{"compound": "Ru(0001)/zircon-type HfSiO4(101) stack", "method": "ML-r²SCAN+rVV10 with HSE06 band edges", "n-type Schottky barrier [eV]": 3.8}